Recall that the ML-estimated volume per atom of BaAsSO6 is 14.23 Å³.
IIRC the ML-estimated atomic volume Ω of rubidium ditungstate is around 16.23 Å³/atom.